A fitted model's guesses for real and hypothetical materials

With ML-r²SCAN, we obtain for KNaZnO2 [#15] a formation energy of -1.51 eV/atom.